Estimates, from a fitted model

Columns: ML-estimated band gap [electron volts]; ML-estimated characteristic Debye temperature [kelvins]; ML-estimated volume per atom V₀ [Å^3]; ML-estimated formation enthalpy [eV atom⁻¹]
Cu<sub>2</sub>Ga<sub>0.02</sub>Ge<sub>0.98</sub>Se<sub>3</sub>: 1.01 245 21.7 -0.30
Zn<sub>2</sub>NBr<sub>0.6</sub>Cl<sub>0.4</sub>: 3.13 299 17.63 -0.69
As<sub>2</sub>LiS<sub>6</sub>Sb: 1.91 216 22.7 -0.38
Ba<sub>1.98</sub>Ca<sub>0.02</sub>NiMoO<sub>6</sub>: 2.22 433 13.00 -2.52
Si<sub>1.9</sub>Ge<sub>0.1</sub>H<sub>18</sub>C<sub>6</sub>S: 5.57 264 10.43 -0.19
Na3Lu3P4Se16: 2.12 183 25.6 -0.95
In2TlCsSe4: 1.97 137 32.1 -0.80
In<sub>4</sub>O<sub>5</sub>: 1.69 356 13.67 -1.77